Machine-learning estimates, not calculations

Calculations on tin incorporated on the tungsten sublattice next to oxygen incorporated on the sulfur sublattice in tungstenite (S₂W) (P6₃/mmc) with estimated HSE06 yield a binding energy (positive if they attract) (between neutral defects) of 0.25 eV.
With estimated HSE06, we obtain for phosphorus incorporated on the nitrogen sublattice next to chlorine incorporated on the nitrogen sublattice in wurtzite AlN a binding energy (positive if they attract) (Cl_N(+2) + P_N(+1) → Cl_N–P_N(+3)) of -0.74 eV.
Calculations on Ti on C's site next to interstitial Li in 3C-SiC (F-43m) with ML-predicted HSE06 yield a binding energy (positive if they attract) (Ti_C(+2) + Li_i(+1) → Ti_C–Li_i(+3)) of -0.19 eV.
With estimated HSE06, we obtain for Se on O's site next to interstitial F in hexagonal La2O3 (P-3m1) a binding energy (positive if they attract) (Se_O(+2) + F_i(-1) → Se_O–F_i(+1)) of 1.23 eV.
With ML-estimated HSE06, we obtain for interstitial As next to interstitial Li in zinc-blende GaAs (F-43m) a binding energy (positive if they attract) (Fermi level at mid-gap) of 0.47 eV.
With estimated HSE06, we obtain for beryllium in an interstitial position next to lanthanum incorporated on the aluminum sublattice in corundum (Al₂O₃) a binding energy (positive if they attract) (La_Al(0) + Be_i(0) + 2 e⁻ → La_Al–Be_i(-2)) of 0.43 eV.
With ML-predicted HSE06, we obtain for nitrogen incorporated on the oxygen sublattice next to calcium incorporated on the zinc sublattice in wurtzite OZn (P6₃mc) a binding energy (positive if they attract) (Ca_Zn(0) + N_O(+3) → Ca_Zn–N_O(+3)) of 0.16 eV.
With ML-HSE06, we obtain for a vacancy of Mo next to interstitial O in 2H-MoS2 (P63/mmc) a binding energy (positive if they attract) (v_Mo(-2) + O_i(0) → v_Mo–O_i(-2)) of 0.76 eV.
With surrogate HSE06, we obtain for sulfur incorporated on the oxygen sublattice next to carbon incorporated on the nitrogen sublattice in sinoite (N₂OSi₂) a binding energy (positive if they attract) (C_N(0) + S_O(+1) → C_N–S_O(+1)) of 0.77 eV.
With ML-predicted HSE06, we obtain for chromium in an interstitial position next to titanium incorporated on the germanium sublattice in quartz-type GeO₂ a binding energy (positive if they attract) (Ti_Ge(0) + Cr_i(-1) → Ti_Ge–Cr_i(-1)) of 0.46 eV.
With ML-estimated HSE06, we obtain for zinc incorporated on the hafnium sublattice next to yttrium incorporated on the hafnium sublattice in ordered Hf₀.₅Zr₀.₅O₂ (Pc) (atomically ordered alloy) a binding energy (positive if they attract) (Fermi level at the conduction band's bottom) of -0.35 eV.
With ML-HSE06, we obtain for indium incorporated on the gallium sublattice next to hafnium incorporated on the gallium sublattice in α-GaN a binding energy (positive if they attract) (between neutral defects) of 0.02 eV.
With estimated HSE06, we obtain for lithium in an interstitial position next to tantalum incorporated on the hafnium sublattice in monoclinic HfO₂ a binding energy (positive if they attract) (between neutral defects) of 0.82 eV.
With surrogate HSE06, we obtain for tantalum incorporated on the boron sublattice next to aluminum incorporated on the boron sublattice in h-BN (P6₃/mmc) a binding energy (positive if they attract) (Fermi level at the conduction band's bottom) of 0.5 eV.
With ML-estimated HSE06, we obtain for chromium in an interstitial position next to scandium incorporated on the gallium sublattice in GaInO₄Zn (P2/m) (atomically ordered alloy) a binding energy (positive if they attract) (Fermi level at the conduction band's bottom) of 0.23 eV.
With ML-estimated HSE06, we obtain for O on Ge's site next to P on Ge's site in diamond-cubic Ge (Fd-3m) a binding energy (positive if they attract) (O_Ge(-2) + P_Ge(+1) → O_Ge–P_Ge(-1)) of 1.41 eV.
With ML-predicted HSE06, we obtain for cobalt in an interstitial position next to magnesium at a substitutional site in C (Fd3̄m) a binding energy (positive if they attract) (between neutral defects) of 5.14 eV.
With estimated HSE06, we obtain for Cu on Ga's site next to a vacancy of Ga in beta-Ga2O3 (C2/m) a binding energy (positive if they attract) (Cu_Ga(0) + v_Ga(0) → Cu_Ga–v_Ga(0)) of 1.02 eV.
With estimated HSE06, we obtain for Si on W's site next to Ta on W's site in 2H-WSe2 (P63/mmc) a binding energy (positive if they attract) (between neutral defects) of 0.1 eV.
Calculations on copper in an interstitial position next to an oxygen-site vacancy in α-quartz O₂Si with ML-estimated HSE06 yield a binding energy (positive if they attract) (v_O(+2) + Cu_i(+2) → v_O–Cu_i(+4)) of -2.41 eV.
With surrogate HSE06, we obtain for Mg on O's site next to interstitial Mn in MgO (Fm-3m) a binding energy (positive if they attract) (between neutral defects) of 2.43 eV.
Calculations on phosphorus incorporated on the silicon sublattice next to carbon incorporated on the germanium sublattice in zinc-blende Si₀.₅Ge₀.₅ (atomically ordered alloy) with ML-predicted HSE06 yield a binding energy (positive if they attract) (C_Ge(0) + P_Si(+1) + e⁻ → C_Ge–P_Si(0)) of 0.05 eV.
Calculations on the zirconium self-interstitial next to strontium incorporated on the zirconium sublattice in monoclinic O₂Zr (P2₁/c) with estimated HSE06 yield a binding energy (positive if they attract) (Sr_Zr(-2) + Zr_i(+3) → Sr_Zr–Zr_i(+1)) of 1.65 eV.